Surrogate-model predictions

ZnF2(100) with a ThSe(100) overlayer was studied in surrogate r2SCAN+rVV10 (remark: this method failed a lab check: work of separation), where its interfacial work of separation equals 1.1 J m⁻².

Within surrogate r2SCAN+rVV10, Mg2Sn(111) with a Co2B(101) overlayer (remark: this method failed a lab check: work of separation) is found to have an interfacial work of separation of 1.8 J m⁻².

Within surrogate r2SCAN+rVV10, Ni(001) deposited on Li2CO3(001) (remark: this method failed a lab check: a work of adhesion's change between two substrates) is found to have an interfacial work of separation of 0.6 J m⁻².

Within surrogate r2SCAN+rVV10, LiC(011) with a cubic PbTiO3(100) overlayer is found to have an interfacial work of separation of 1.4 J m⁻².

Within surrogate r2SCAN+rVV10, Sc2Te3(001) with a Ge(110) overlayer is found to have an interfacial work of separation of 1.1 J m⁻².

PbF2(111) with a ZrB2(0001) overlayer was studied in surrogate r2SCAN+rVV10 (remark: this method failed a lab check: work of separation), where its interfacial work of separation equals 2.3 J m⁻².

Within surrogate r2SCAN+rVV10, TbZn(111) with a HfSi(001) overlayer is found to have an interfacial work of separation of 2.6 J m⁻².

Within surrogate r2SCAN+rVV10, orthorhombic BaTiO3(010) with a CuInSe2(110) overlayer is found to have an interfacial work of separation of 1 J m⁻².

TiRu(110) with a Sc2C(0001) overlayer was studied in surrogate r2SCAN+rVV10, where its interfacial work of separation equals 3.6 J m⁻².

I4/mcm Ta5Si3(110) on P4/mmm PdHg(101) was studied in surrogate r2SCAN+rVV10, where its interfacial work of separation equals 3.2 J m⁻².

Within surrogate r2SCAN+rVV10, Ga4GeO8(20-1) with a Ta4AlC3(0001) overlayer (remark: this method failed a lab check: work of separation) is found to have an interfacial work of separation of 3.5 J m⁻².

Within surrogate r2SCAN+rVV10, P4/mmm NbRu(101) on Fm-3m YH2(110) is found to have an interfacial work of separation of 2.3 J m⁻².

Within surrogate r2SCAN+rVV10, hexagonal Si3N4(10-10) with a RuB2(110) overlayer (remark: this method failed a lab check: work of separation) is found to have an interfacial work of separation of 2.7 J m⁻².

Ce(111) deposited on TaSi2(10−11) was studied in surrogate r2SCAN+rVV10 (remark: this method has passed no lab check, and failed one on pairs that react), where its interfacial work of separation equals 3.1 J m⁻².

Fm-3m CoSi2(111) on P63/mmc LiO(10-10) was studied in surrogate r2SCAN+rVV10 (remark: this method failed a lab check: work of separation), where its interfacial work of separation equals 0.7 J m⁻².

TmNiSb(100) with a HfW2(111) overlayer was studied in surrogate r2SCAN+rVV10 (remark: this method failed a lab check: work of separation), where its interfacial work of separation equals 3.5 J m⁻².